Estimates for ideal, clean interfaces

Calculations on tetragonal Ti2N(210)/rhombohedral CuInO2(01-12) with ML-predicted r2SCAN+rVV10 (remark: this method failed a lab check: work of separation) yield an interface separation energy of 2.9 J/m². Calculations on Fm-3m Au(111) on P6/mmm BaAg5(10-10) with ML-predicted r2SCAN+rVV10 yield an interface separation energy of 2.05 J/m². With ML-predicted r2SCAN+rVV10, we obtain for SiC(100) (F-43m)/tetragonal MnO2(100) an interface separation energy of 4.08 J/m². With ML-predicted r2SCAN+rVV10, we obtain for β-WP2(021)/hexagonal NbSi2(10-10) an interface separation energy of 2.78 J/m². Calculations on cubic SiC2N4(100)/monoclinic CuNbO3(110) with ML-predicted r2SCAN+rVV10 yield an interface separation energy of 2.08 J/m². Calculations on cubic HfC(100)/orthorhombic Ag2GeO3(001) with ML-predicted r2SCAN+rVV10 (remark: this method failed a lab check: work of separation) yield an interface separation energy of 2.06 J/m². Calculations on monoclinic MoO2(010)/rhombohedral Ba3As2O8(0001) with ML-predicted r2SCAN+rVV10 (remark: this method failed a lab check: work of separation) yield an interface separation energy of 0.55 J/m². With ML-predicted r2SCAN+rVV10, we obtain for Pnma IrSi(101) on Pnma PtGe(101) an interface separation energy of 2.8 J/m². Calculations on P63/mmc Zr2InN(0001) on I4/mcm Nb5Si3(101) with ML-predicted r2SCAN+rVV10 yield an interface separation energy of 3.86 J/m². Calculations on tetragonal SnO2(110)/orthorhombic SrZnO2(101) with ML-predicted r2SCAN+rVV10 yield an interface separation energy of 1.13 J/m². With ML-predicted r2SCAN+rVV10, we obtain for fcc Ag(100)/orthorhombic BaPd(010) an interface separation energy of 1.17 J/m². Calculations on tetragonal Nb3B2(100)/hexagonal NbN(10-10) with ML-predicted r2SCAN+rVV10 yield an interface separation energy of 3.44 J/m². With ML-predicted r2SCAN+rVV10, we obtain for tetragonal Pd4Se(100)/orthorhombic PdSi(011) an interface separation energy of 3.75 J/m². Calculations on cubic MgAg(100)/trigonal CaCd2Sb2(0001) with ML-predicted r2SCAN+rVV10 (remark: this method failed a lab check: work of separation) yield an interface separation energy of 1.18 J/m². With ML-predicted r2SCAN+rVV10, we obtain for α-Pt2Si(100)/tetragonal MgSiAs2(101) (remark: this method failed a lab check: work of separation) an interface separation energy of 1.86 J/m². With ML-predicted r2SCAN+rVV10, we obtain for rock-salt ThSe(100)/rhombohedral RbSmO2(10-11) (remark: this method failed a lab check: work of separation) an interface separation energy of 0.7 J/m². With ML-predicted r2SCAN+rVV10, we obtain for TiSi2(001) (Fddd)/hcp Lu(0001) an interface separation energy of 3.11 J/m². Calculations on orthorhombic CaBr2(010)/orthorhombic BaPdS2(110) with ML-predicted r2SCAN+rVV10 yield an interface separation energy of 0.41 J/m². With ML-predicted r2SCAN+rVV10, we obtain for orthorhombic Sr2Nb2O7(010)/orthorhombic CuSbS2(001) an interface separation energy of 0.34 J/m². With ML-predicted r2SCAN+rVV10, we obtain for hexagonal MgB2(10-11)/orthorhombic RuSb2(010) (remark: this method failed a lab check: work of separation) an interface separation energy of 1.57 J/m². With ML-predicted r2SCAN+rVV10, we obtain for Heusler Co2MnSn(100)/rock-salt NdSb(100) an interface separation energy of 2.47 J/m². Calculations on tetragonal MnPd(101)/cubic LaPt2(110) with ML-predicted r2SCAN+rVV10 yield an interface separation energy of 3.22 J/m². Calculations on Cu3Au(111) bonded to YB6(111) with ML-predicted r2SCAN+rVV10 (remark: this method has passed no lab check, and failed one on pairs that react) yield a work of interfacial separation per unit area of 1.9 J/m². With ML-predicted r2SCAN+rVV10, we obtain for Re(0001) bonded to corundum-structured Ga2O3(11−20) (remark: this method failed a lab check: a work of adhesion's change between two substrates) a work of interfacial separation per unit area of 2.04 J/m².